Estimates, from a fitted model

For each compound: ML-estimated melting point T_m [kelvin]; ML-estimated volume per atom [Å³/atom]; ML-estimated formation enthalpy [eV per atom]; ML-estimated thermal conductivity k [W/(m K)]; ML-estimated Debye temperature [kelvin]
Zn3(FeO3)2 1630 10.70 -1.8 7.1 494
NiPd5 1588 14.22 -0.02 74 296
Sc57Fe13 (Pm-3) 1378 21.3 -0.13 5.1 345
Ca0.44Sr0.56F2 1558 15.04 -4.2 4.20 413
Pd2O (dipalladium oxide) 1404 12.75 -0.33 11.9 252
Cs6CdSiP2Sb2 892 39.5 -0.53 0.478 121
GdMo2Si2 2140 17.31 -0.58 18.2 385
Tl2In3Br11 548 33.8 -1.0 0.419 113
Tb3ErAl8Fe4 1477 17.54 -0.44 6.4 368
Si7Ru3 1778 13.72 -0.45 13.0 591
P7Os3 1863 14.74 -0.57 23.3 530
Tb2Sn2S7 1384 21.5 -1.4 1.00 295
Hg3BSCl4 501 25.8 -0.76 0.415 126
H5V3O10 579 10.27 -1.8 2.54 401
GeNCl 878 19.30 -0.55 9.2 299
EuCdSnSe4 1160 28.6 -1.1 0.91 177
YTa2 2096 22.1 0.01 11.3 186
Li3EuCl6 796 21.2 -2.3 1.43 256
Nd2S2O 1922 21.0 -3.0 2.18 297
Mg3HgI8 719 37.3 -1.0 0.67 120
BEu2H7 922 11.19 -0.57 3.81 328
Ag2.1As0.28Se0.72 1037 19.93 -0.06 0.288 160
BaAl2GeS6 1323 23.3 -1.4 1.01 292
Y26Ru8In9 1313 25.9 -0.51 1.26 247